crystal, space group, system, functional, remark, result
NiPd3Cu4, Immm, -, ML-r2SCAN meta-GGA, -, reflectance (λ = 450 nm) 58 %
Ca₃Rh₄Fe₄, "Immm, No. 71", -, ML-r2SCAN meta-GGA, -, max. plasma freq. 3.3 eV
Co₂CuGe, "I4/mmm, No. 139", -, ML-r2SCAN meta-GGA, -, solar absorptance of an opaque sample 41 %
K₅Al₅Te₄S₆, "I4̄m2, No. 119", at a temperature of 300 K, ML-r2SCAN+rVV10, -, upper cut-off frequency enclosing 90% of the integrated spectral thermal conductivity κ(ω) 166 cm-1
Cs₆ScS₄, "P6₃mc, No. 186", -, ML-r2SCAN+rVV10, -, ε2^inter(1.25 eV) 0.7
MgPd₄Zn₃, "R3̄m, No. 166", -, ML-r2SCAN meta-GGA, -, elastic tensor component C33 247 GPa
Mg₃RhIn, "P6₃/mmc, No. 194", -, ML-r2SCAN meta-GGA, -, elastic anisotropy (universal index) 1.3
SmPtSb, "I4₁md, No. 109", -, ML-r2SCAN meta-GGA, 4f moments left out, magnetic moment per atom 0.00 μ_B/atom
Sr₃Li₂Zn, "P4/mmm, No. 123", -, ML-r2SCAN meta-GGA, -, reflectance (λ = 550 nm) 58 %
Fddd TiSi₂ (001)/I4̄2d CuBSe₂ (103) interface, -, -, ML-r2SCAN+rVV10, -, smallest cross-interface atomic separation 2.1 Å
Ra4BaO5, R-3m, -, ML-r2SCAN+rVV10 shifted to the HSE06 gap, -, photon energy at which the direct absorption coefficient reaches 10 μm⁻¹ 4.6 eV
YZn3In2Ni3SnAu2, Pmmm, -, ML-r2SCAN meta-GGA, -, average volume per atom 17 Å³/atom
R32 Ni₃S₂ (101̄1)/Ima2 Ba₂In₂O₅ (100), -, -, ML-r2SCAN+rVV10 with HSE06 band edges, this method failed a lab check, Schottky barrier Φp 1.2 eV
V6Si5, Ibam, -, ML-r2SCAN meta-GGA, -, Fermi-surface rms average of vF 1.8 ×10⁵ m/s
YbRu₂Ge₂, "I4/mmm, No. 139", -, ML-r2SCAN meta-GGA, -, bulk resistivity × electron mean free path 17 ×10⁻¹⁶ Ω m²
AgCa₂Ta₃O₁₀, "P4/mmm, No. 123", -, ML-r2SCAN meta-GGA, -, me* in the ab plane 0.4 m0
YTaAl₃₀Co₂, "P3̄m1, No. 164", -, ML-r2SCAN meta-GGA, -, bulk resistivity × electron mean free path 18 ×10⁻¹⁶ Ω m²
Cs₄Na₂Sr₂Ca₄O₉, "P2₁/c, No. 14", -, ML-r2SCAN meta-GGA, -, estimated hydrostatic deformation potential of the lowest direct gap (dE/d ln V) -5.2 eV
Zr₂In₃Ge₃, "Pmmm, No. 47", -, ML-r2SCAN meta-GGA, -, average volume per atom 20 Å³/atom
Mn₅Fe₂S₈, "P2, No. 3", -, ML-r2SCAN meta-GGA, -, maximum longitudinal piezoelectric voltage coefficient 38 mV m/N
Rb₂Mg₃Cl₈, "C2/m, No. 12", -, ML-r2SCAN+rVV10 shifted to the HSE06 gap, -, photon energy at which the direct absorption coefficient reaches 10 μm⁻¹ 7.5 eV
AgGa₄Sb, "R3̄m, No. 166", -, ML-r2SCAN meta-GGA, -, Fermi-surface rms average of vF 10 ×10⁵ m/s
CaScNi₂, "P4/mmm, No. 123", -, ML-r2SCAN meta-GGA, -, reflectance (λ = 550 nm) 45 %
Na₄Zn(NH₂)₆, "C222₁, No. 20", -, ML-r2SCAN meta-GGA, -, unsigned hydrostatic piezo coefficient dh 0.0 pC/N